ML estimates for possibly hypothetical materials (not simulated directly):

Ti₃NiCr₂Se (Fd-3m, cubic) by ML-DFT (r2SCAN) => electrical resistivity at 300 K 165 μΩ-cm
CsIr₂B₂ (I4/mmm, tetragonal) by ML-DFT (PBEsol) => electrical resistivity at 300 K 24.4 μΩ-cm
LaMo2Ge2 (I4/mmm) by ML-DFT (r2SCAN) => electrical resistivity at 300 K 42.4 μΩ-cm
Ni₇InAs₂ (I4/mmm, tetragonal) by ML-DFT (r2SCAN) => electrical resistivity at 300 K 13.8 μΩ-cm
Er4SiS2 (Cmcm) by ML-DFT (PBEsol) => electrical resistivity at 300 K 86 μΩ-cm
IrZn₂Al (P4₁2₁2, tetragonal) by ML-DFT (r2SCAN) => electrical resistivity at 300 K 34.5 μΩ-cm
Cr₂Rh₆Ir (C2/m, monoclinic) by ML-DFT (r2SCAN) => electrical resistivity at 300 K 24.8 μΩ-cm
Zr6PdC4 (Cmcm) by ML-DFT (r2SCAN) => electrical resistivity at 300 K 44.0 μΩ-cm
LaYAl (P-6m2, hexagonal) by ML-DFT (r2SCAN) => electrical resistivity at 300 K 106 μΩ-cm
Ti₂ZrSnN (Cmcm, orthorhombic) by ML-DFT (r2SCAN) => electrical resistivity at 300 K 42.0 μΩ-cm
Ti₄AlO₂ (P6₃/mmc, hexagonal) by ML-DFT (r2SCAN) => electrical resistivity at 300 K 54 μΩ-cm
BaZn₆Al₂ (P4/mmm, tetragonal) by ML-DFT (r2SCAN) => electrical resistivity at 300 K 16.8 μΩ-cm
Y₃Hf₂Cu₂Ru₃ (P4/mmm, tetragonal) by ML-DFT (PBEsol) => electrical resistivity at 300 K 16.1 μΩ-cm
Sc₂Zr₆N₇ (Fm-3m, cubic) by ML-DFT (r2SCAN) => electrical resistivity at 300 K 31.1 μΩ-cm
Mn₂CoPd (Fd-3m, cubic) by ML-DFT (r2SCAN) => electrical resistivity at 300 K 14.4 μΩ-cm
YCuIn (P-62m, hexagonal) by ML-DFT (r2SCAN) => electrical resistivity at 300 K 26.3 μΩ-cm
ThNi2Al3 (P6/mmm) by ML-DFT (r2SCAN) => electrical resistivity at 300 K 16.0 μΩ-cm
Pd₅Bi₃ (Pnma, orthorhombic) by ML-DFT (PBEsol) => electrical resistivity at 300 K 59 μΩ-cm
ditungsten carbide (Pbcn, orthorhombic) by ML-PBEsol with spin–orbit coupling => electrical resistivity at 300 K 36.8 μΩ-cm
Zn₃Sc₄N₇ (C2/m, monoclinic) by ML-DFT (PBEsol) => electrical resistivity at 300 K 60 μΩ-cm
Ba₂Pd₆AuB (R-3m, rhombohedral) by ML-DFT (r2SCAN) => electrical resistivity at 300 K 26.1 μΩ-cm
Zn₂FePt₃Au₂ (I4mm, tetragonal) by ML-DFT (r2SCAN) => electrical resistivity at 300 K 9.1 μΩ-cm
ErHfP (Pma2, orthorhombic) by ML-DFT (PBEsol) => electrical resistivity at 300 K 49 μΩ-cm
Pa₅V₃Te₆As₃ (P6₃, hexagonal) by ML-DFT (r2SCAN) => electrical resistivity at 300 K 201 μΩ-cm
Ru₄AlGe₃ (P4/mmm, tetragonal) by ML-DFT (PBEsol) => electrical resistivity at 300 K 5.6 μΩ-cm
Th₂Fe₂Cu₆Pt₃ (P-1, triclinic) by ML-PBEsol with spin–orbit coupling => electrical resistivity at 300 K 56 μΩ-cm
CaCo5As3 (Cmcm) by ML-DFT (PBEsol) => electrical resistivity at 300 K 97 μΩ-cm
Mn₂Au (I4/mmm, tetragonal) by ML-DFT (PBEsol) => electrical resistivity at 300 K 16.5 μΩ-cm
Sc₂MgGe₂ (P4/mbm, tetragonal) by ML-DFT (r2SCAN) => electrical resistivity at 300 K 31.2 μΩ-cm
Zr2BeCN (R3m) by ML-DFT (PBEsol) => electrical resistivity at 300 K 12.4 μΩ-cm
Sm₃DyHo₄ (Pmn2₁, orthorhombic) by ML-DFT (PBEsol) => electrical resistivity at 300 K 96 μΩ-cm
YCu₄ (Imma, orthorhombic) by ML-DFT (r2SCAN) => electrical resistivity at 300 K 19.1 μΩ-cm